1. intermetallic Ir3TcCo2 [P-3m1, #164]: ML-DFT-r2SCAN bulk modulus K 302 GPa